Output of a DFT surrogate for real and hypothetical materials.

Within ML-r2SCAN, the (010) surface of Ag3AuSe2 in Ibam (from the bulk band edges) is found to have an ionization energy of 5.48 eV. Within ML-HSE06, the (100) surface plane of NaMgSb in No. 62 (from the bulk band edges) is found to have an ionization energy of 2.98 eV. The (1-22) surface plane of CsK7N8O20 in No. 1 (from the bulk band edges) was studied in ML-HSE06, where its ionization energy equals 6.20 eV. The (001) surface of CuMn(PO4)2 in C2/m (from the bulk band edges) was studied in ML-HSE06, where its ionization energy equals 7.91 eV. Within ML-HSE06, the (110) surface plane of BiV3O9 in No. 20 (from the bulk band edges) is found to have an ionization energy of 9.39 eV. The (013) surface plane of Na2MgNpSe4 in No. 2 (from the bulk band edges) was studied in ML-HSE06, where its ionization energy equals 5.58 eV. Within ML-r2SCAN, the (111) surface plane of KMgF3 in No. 14 (from the bulk band edges) is found to have an ionization energy of 8.41 eV. Within ML-HSE06, the (3-1-21) surface of Ag2In2GeS6 in R3 (from the bulk band edges) is found to have an ionization energy of 6.72 eV. Within ML-r2SCAN+rVV10, the (100) surface of C8H10FN3O5 in P21 (from the bulk band edges) is found to have an ionization energy of 6.15 eV. Within ML-HSE06, the (011) surface plane of ordered Sr1.5Ca0.5Sn in No. 72 (from the bulk band edges) is found to have an ionization energy of 3.24 eV. Within ML-HSE06, the (101) surface plane of RbTlBr4 in No. 52 (from the bulk band edges) is found to have an ionization energy of 7.46 eV. The (001) surface of Sr2FeWO6 in P21/c (from the bulk band edges) was studied in ML-r2SCAN+U, where its ionization energy equals 2.78 eV. Within ML-HSE06, the (110) surface plane of In2TeO6 in No. 136 (from the bulk band edges) is found to have an ionization energy of 9.04 eV. Within ML-r2SCAN, the (0001) surface of HReO3 in R-3 (from the bulk band edges) is found to have an ionization energy of 7.19 eV. Within ML-HSE06, the (10-4) surface of KBaSbO4 in P21 (from the bulk band edges) is found to have an ionization energy of 6.20 eV. Within ML-r2SCAN+U, the (11-21) surface plane of Sc4InGaMo2O12 in No. 162 (from the bulk band edges) is found to have an ionization energy of 5.19 eV. The (001) surface plane of Ca4SiN4 in No. 14 (from the bulk band edges) was studied in ML-r2SCAN, where its ionization energy equals 2.05 eV. Within ML-r2SCAN+rVV10, the (011) surface plane of Sc2GeS5 in No. 59 (from the bulk band edges) is found to have an ionization energy of 6.44 eV. Within ML-r2SCAN, the (010) surface plane of Cs2Al2Ti3O10 in No. 43 (from the bulk band edges) is found to have an ionization energy of 4.77 eV. The (010) surface plane of BaSrSnS4 in No. 40 (from the bulk band edges) was studied in ML-HSE06, where its ionization energy equals 5.13 eV. The (001) surface plane of Zn2Sn2As3P in No. 5 (from the bulk band edges) was studied in ML-r2SCAN+rVV10, where its ionization energy equals 4.68 eV. Within ML-r2SCAN+rVV10, the (0001) surface of Sr5Ga2Se2S6 in P-3m1 (from the bulk band edges) is found to have an ionization energy of 5.66 eV. The (011) surface plane of Nd2AlMoO6 in No. 14 (from the bulk band edges) was studied in ML-HSE06 (remark: 4f levels left out), where its ionization energy equals 3.69 eV. The (116) surface of HfZrO4 in I-4m2 (from the bulk band edges) was studied in ML-HSE06, where its ionization energy equals 7.80 eV. The (100) surface plane of AgAsO(SeO3)2 in No. 63 (from the bulk band edges) was studied in ML-r2SCAN+rVV10, where its ionization energy equals 5.54 eV. The (10-12) surface plane of LiIO4·3H2O in No. 186 (from the bulk band edges) was studied in ML-HSE06, where its ionization energy equals 8.59 eV. Within ML-HSE06, the (0001) surface plane of CuTiO3 in No. 148 (from the bulk band edges) is found to have an ionization energy of 6.84 eV. The (100) surface plane of ZnV2O6 in No. 44 (from the bulk band edges) was studied in ML-r2SCAN, where its ionization energy equals 8.06 eV. Within ML-HSE06, the (110) surface of Nb2Pd3S8 in Pbam (from the bulk band edges) is found to have an ionization energy of 6.01 eV. Within ML-HSE06, the (310) surface plane of HfIn2O6 in No. 12 (from the bulk band edges) is found to have an ionization energy of 7.45 eV. The (10-10) surface plane of aphthitalite (K3Na(SO4)2) (from the bulk band edges) was studied in ML-r2SCAN, where its ionization energy equals 5.30 eV. The (0001) surface plane of Ba2La2MnTe2O12 in No. 148 (from the bulk band edges) was studied in ML-HSE06, where its ionization energy equals 4.36 eV.